Approximate values from a learned model for real and hypothetical materials:

ML-r2SCAN with HSE06's shift gives amorphous Ag17Si23Se60 (remark: a learned potential made the glass; this method failed a lab check) an estimated Tauc gap energy E<sub>T</sub> of 1.81 eV.
ML-r2SCAN with HSE06's shift predicts that a-HfAlO<sub>x</sub>N<sub>y</sub> (Hf:Al = 51:49, O:N = 77:23) (remark: a learned potential made the glass; this method failed a lab check) has an estimated Tauc gap energy E<sub>T</sub> of 4.19 eV.
ML-r2SCAN with HSE06's shift predicts that a-Ti<sub>0.63</sub>Zn<sub>0.37</sub>O<sub>1.63</sub> (remark: a learned potential made the glass; this method failed a lab check) has an estimated Tauc gap energy E<sub>T</sub> of 4.05 eV.
ML-r2SCAN with HSE06's shift predicts that amorphous La$_{30}$Mg$_{6.5}$Hf$_{4}$O$_{59.5}$ (remark: a learned potential made the glass; this method failed a lab check) has an estimated Tauc gap energy E<sub>T</sub> of 5.02 eV.
ML-r2SCAN with HSE06's shift predicts that amorphous Ir64Ta31B5 oxynitride with 35% N (remark: a learned potential made the glass; this method failed a lab check) has an estimated Tauc gap energy E<sub>T</sub> of 3.04 eV.
ML-r2SCAN with HSE06's shift predicts that a-Ge<sub>46</sub>S<sub>6</sub>Se<sub>22</sub>Sn<sub>26</sub> (remark: a learned potential made the glass; this method failed a lab check) has an estimated Tauc gap energy E<sub>T</sub> of 0.33 eV.
ML-r2SCAN with HSE06's shift predicts that a-Ta<sub>0.45</sub>Ge<sub>0.39</sub>Pb<sub>0.16</sub>O<sub>2.065</sub> (remark: a learned potential made the glass; this method failed a lab check) has an estimated Tauc gap energy E<sub>T</sub> of 4.65 eV.
ML-r2SCAN with HSE06's shift predicts that a-Ge<sub>0.67</sub>Ti<sub>0.33</sub>O<sub>2</sub> (remark: a learned potential made the glass; this method failed a lab check) has an estimated Tauc gap energy E<sub>T</sub> of 4.71 eV.
ML-r2SCAN with HSE06's shift gives a-Ge<sub>13</sub>S<sub>32</sub>Se<sub>55</sub> (remark: a learned potential made the glass; this method failed a lab check) an estimated Tauc gap energy E<sub>T</sub> of 1.84 eV.
ML-r2SCAN with HSE06's shift predicts that a-HfZrScYO<sub>x</sub>N<sub>y</sub> (Hf:Zr:Sc:Y = 62:20:11:7, O:N = 87:13) (remark: a learned potential made the glass; this method failed a lab check) has an estimated Tauc gap energy E<sub>T</sub> of 4.06 eV.
ML-r2SCAN with HSE06's shift predicts that melt-quenched amorphous Si0.86La0.14Ox (remark: a learned potential made the glass; this method failed a lab check) has an estimated Tauc gap energy E<sub>T</sub> of 6.63 eV.
ML-r2SCAN with HSE06's shift predicts that amorphous Lu49Mn39Hf12 oxide (remark: a learned potential made the glass; this method failed a lab check) has an estimated Tauc gap energy E<sub>T</sub> of 3.83 eV.
ML-r2SCAN with HSE06's shift predicts that a-ZrLaO<sub>x</sub>N<sub>y</sub> (Zr:La = 85:15, O:N = 67:33) (remark: a learned potential made the glass; this method failed a lab check) has an estimated Tauc gap energy E<sub>T</sub> of 3.30 eV.
ML-r2SCAN with HSE06's shift predicts that a-K<sub>0.37</sub>P<sub>0.36</sub>Si<sub>0.27</sub>O<sub>1.625</sub> (remark: a learned potential made the glass; this method failed a lab check) has an estimated Tauc gap energy E<sub>T</sub> of 6.61 eV.
ML-r2SCAN with HSE06's shift gives a-YLuSiO<sub>x</sub>N<sub>y</sub> (Y:Lu:Si = 56:38:6, O:N = 50:50) (remark: a learned potential made the glass; this method failed a lab check) an estimated Tauc gap energy E<sub>T</sub> of 3.09 eV.
ML-r2SCAN with HSE06's shift gives a-La<sub>0.44</sub>Hf<sub>0.37</sub>Ta<sub>0.19</sub>O<sub>1.875</sub> (remark: a learned potential made the glass; this method failed a lab check) an estimated Tauc gap energy E<sub>T</sub> of 5.19 eV.
ML-r2SCAN with HSE06's shift predicts that a-BAlO<sub>x</sub>N<sub>y</sub> (B:Al = 68:32, O:N = 76:24) (remark: a learned potential made the glass; this method failed a lab check) has an estimated Tauc gap energy E<sub>T</sub> of 5.55 eV.
ML-r2SCAN with HSE06's shift predicts that amorphous Hf88W12 oxide (remark: a learned potential made the glass; this method failed a lab check) has an estimated Tauc gap energy E<sub>T</sub> of 4.26 eV.
ML-r2SCAN with HSE06's shift gives amorphous Zr37Ta32Si31 oxide (remark: a learned potential made the glass; this method failed a lab check) an estimated Tauc gap energy E<sub>T</sub> of 5.06 eV.
ML-r2SCAN with HSE06's shift gives a-As<sub>27</sub>Ge<sub>23</sub>In<sub>6</sub>Te<sub>44</sub> (remark: a learned potential made the glass; this method failed a lab check) an estimated Tauc gap energy E<sub>T</sub> of 0.61 eV.
ML-r2SCAN with HSE06's shift predicts that a-Si<sub>0.65</sub>Al<sub>0.3</sub>Ba<sub>0.05</sub>O<sub>1.8</sub> (remark: a learned potential made the glass; this method failed a lab check) has an estimated Tauc gap energy E<sub>T</sub> of 6.66 eV.
ML-r2SCAN with HSE06's shift gives a-As<sub>45</sub>Se<sub>29</sub>Te<sub>26</sub> (remark: a learned potential made the glass; this method failed a lab check) an estimated Tauc gap energy E<sub>T</sub> of 1.02 eV.
ML-r2SCAN with HSE06's shift predicts that a-Te<sub>0.52</sub>La<sub>0.37</sub>Al<sub>0.11</sub>O<sub>1.76</sub> (remark: a learned potential made the glass; this method failed a lab check) has an estimated Tauc gap energy E<sub>T</sub> of 3.84 eV.
ML-r2SCAN with HSE06's shift predicts that amorphous Zr oxynitride with 67% N (remark: a learned potential made the glass; this method failed a lab check) has an estimated Tauc gap energy E<sub>T</sub> of 2.74 eV.
ML-r2SCAN with HSE06's shift gives a-Ti<sub>0.56</sub>Ta<sub>0.23</sub>Nb<sub>0.11</sub>Zr<sub>0.1</sub>O<sub>2.17</sub> (remark: a learned potential made the glass; this method failed a lab check) an estimated Tauc gap energy E<sub>T</sub> of 4.15 eV.
ML-r2SCAN with HSE06's shift gives amorphous Sn58N28Al14 oxide (remark: a learned potential made the glass; this method failed a lab check) an estimated Tauc gap energy E<sub>T</sub> of 3.04 eV.
ML-r2SCAN with HSE06's shift predicts that a-SiBAlCaO<sub>x</sub>N<sub>y</sub> (Si:B:Al:Ca = 78:11:8:3, O:N = 45:55) (remark: a learned potential made the glass; this method failed a lab check) has an estimated Tauc gap energy E<sub>T</sub> of 5.00 eV.
ML-r2SCAN with HSE06's shift gives amorphous B61Zr21Y18 oxide (remark: a learned potential made the glass; this method failed a lab check) an estimated Tauc gap energy E<sub>T</sub> of 5.80 eV.
ML-r2SCAN with HSE06's shift predicts that a-Al<sub>0.76</sub>Hf<sub>0.17</sub>Si<sub>0.07</sub>O<sub>1.62</sub> (remark: a learned potential made the glass; this method failed a lab check) has an estimated Tauc gap energy E<sub>T</sub> of 5.99 eV.
ML-r2SCAN with HSE06's shift gives amorphous Si58Fe28Y14 oxide (remark: a learned potential made the glass; this method failed a lab check) an estimated Tauc gap energy E<sub>T</sub> of 4.69 eV.
ML-r2SCAN with HSE06's shift predicts that amorphous Si73Ga27 oxynitride with 20% N (remark: a learned potential made the glass; this method failed a lab check) has an estimated Tauc gap energy E<sub>T</sub> of 4.81 eV.
ML-r2SCAN with HSE06's shift predicts that amorphous Hf68La14Y11Ta7 oxide (remark: a learned potential made the glass; this method failed a lab check) has an estimated Tauc gap energy E<sub>T</sub> of 5.28 eV.